Task: estimate the ML-DFT (r2SCAN) result for beta-ZrNBr.
Answer: average electron effective mass 0.83 m₀

Q: What does ML-DFT (r2SCAN) give for Ca3Cu2Zn7 [R-3m, no. 166]?
A: The plasma frequency ωp is 5.29 eV.

Q: What does ML-r2SCAN+U+rVV10 give for CoFeO4 [P2/m]?
A: The average electron effective mass is 1.67 m₀.

Q: What does ML-DFT (r2SCAN) give for the a-Al2O3/crystalline HfNbN2 interface, with 2 interfacial O atoms per nm² (remark: a learned potential made the glass)?
A: The unrelaxed work of adhesion is 3.56 J/m².

Task: estimate the ML-DFT (r2SCAN) result for BaCr2S4(1-10) surface [P2_1/m, no. 11].
Answer: surface energy per unit area 0.63 J/m²

Task: estimate the ML-r2SCAN and r2SCAN+rVV10 result for AlIn3Te2AsSe2 [Cm].
Answer: static dielectric constant κ 11.6

Q: What does ML-DFT (r2SCAN) give for Nb6C5(112) surface [Pmmm, no. 47]?
A: The surface energy per unit area is 2.08 J/m².

Task: estimate the ML-r2SCAN with HSE06 band edges result for the TaSn2/c-BN(001) interface (remark: this method failed a lab check).
Answer: n-SBH 3.03 eV